Machine-learning estimates, not calculations

Task: estimate the estimated r2SCAN+rVV10 result for tetragonal YSi₂(001)/Bi₂In₄S₉(100) (remark: this method failed a lab check: work of separation).
Answer: ideal work of separation 0.63 J/m²

Q: What does estimated r2SCAN+rVV10 give for hexagonal MoTe₂(0001)/LiZnN(110)?
A: The ideal work of separation is 0.42 J/m².

Task: estimate the estimated r2SCAN+rVV10 result for TiO₂(101) (I4₁/amd)/BaMoO₄(101).
Answer: ideal work of separation 0.91 J/m²

Q: What does estimated r2SCAN+rVV10 give for Pm-3m RuAl(111) on I-42d CuBSe2(110) (remark: this method failed a lab check: work of separation)?
A: The ideal work of separation is 2.32 J/m².

Q: What does estimated r2SCAN+rVV10 give for Pb(110)/SiTe₂(10-10)?
A: The ideal work of separation is 0.45 J/m².

Q: What does estimated r2SCAN+rVV10 give for NbB₂(10-11)/ErMg(110)?
A: The ideal work of separation is 2.95 J/m².

Q: What does estimated r2SCAN+rVV10 give for Zr₃Si(100)/tetragonal BaTiO₃(100) (remark: this method failed a lab check: work of separation)?
A: The ideal work of separation is 2.97 J/m².

Q: What does estimated r2SCAN+rVV10 give for Pm-3m CuAu3(100) on Cmme Pb2OClF(010) (remark: this method failed a lab check: work of separation)?
A: The ideal work of separation is 0.71 J/m².

Task: estimate the estimated r2SCAN+rVV10 result for Na₂S₅(001)/MnTiO₃(10-14).
Answer: ideal work of separation 0.75 J/m²

Q: What does estimated r2SCAN+rVV10 give for FePt(100)/ZnSnF₆(01-12) (remark: this method failed a lab check: work of separation)?
A: The ideal work of separation is 0.93 J/m².

Q: What does estimated r2SCAN+rVV10 give for ThRh₃(100)/YSF(10-10) (remark: this method failed a lab check: work of separation)?
A: The ideal work of separation is 1.9 J/m².

Task: estimate the estimated r2SCAN+rVV10 result for Mg₂Ge(111)/InSe(0001) (P6₃/mmc).
Answer: ideal work of separation 0.37 J/m²

Task: estimate the estimated r2SCAN+rVV10 result for Ga(010)/MnP-type NiSi(111) (remark: this method has passed no lab check, and failed one on pairs that react).
Answer: ideal work of separation 2.37 J/m²

Q: What does estimated r2SCAN+rVV10 give for RbHoO₂(10-14)/TeO₂(110)?
A: The ideal work of separation is 1.18 J/m².

Task: estimate the estimated r2SCAN+rVV10 result for ThGe(100)/CaAg(111).
Answer: ideal work of separation 1.42 J/m²

Task: estimate the estimated r2SCAN+rVV10 result for Y₅Si₃(0001)/CaIn₂P₂(0001) (remark: this method failed a lab check: work of separation).
Answer: ideal work of separation 2.28 J/m²

Q: What does estimated r2SCAN+rVV10 give for Hf(0001)/rhombohedral perovskite-type LaAlO₃(11−20) (remark: this method failed a lab check: a work of adhesion's change between two substrates)?
A: The ideal work of separation is 2.3 J/m².

Task: estimate the estimated r2SCAN+rVV10 result for C2/m HgCdO2(11-1) on P42/mnm MgH2(100).
Answer: ideal work of separation 0.95 J/m²

Task: estimate the estimated r2SCAN+rVV10 result for Ni₃B(010)/ScAlO₃(110) (remark: this method failed a lab check: work of separation).
Answer: ideal work of separation 1.84 J/m²

Q: What does estimated r2SCAN+rVV10 give for Ce(001)/Si-terminated W5Si3-type W₅Si₃(110) (remark: this method has passed no lab check, and failed one on pairs that react)?
A: The ideal work of separation is 2.92 J/m².

Task: estimate the estimated r2SCAN+rVV10 result for CrB₄(101)/NiSb₂(010).
Answer: ideal work of separation 1.73 J/m²

Task: estimate the estimated r2SCAN+rVV10 result for Ru(0001)/YPd₃(111).
Answer: ideal work of separation 3.71 J/m²

Task: estimate the estimated r2SCAN+rVV10 result for cubic La₂O₃(110)/InGaP₂(100) [zincblende (110)].
Answer: ideal work of separation 1.43 J/m²

Q: What does estimated r2SCAN+rVV10 give for Cu₃Sn(100)/SnO₂(101) (remark: this method failed a lab check: work of separation)?
A: The ideal work of separation is 1.67 J/m².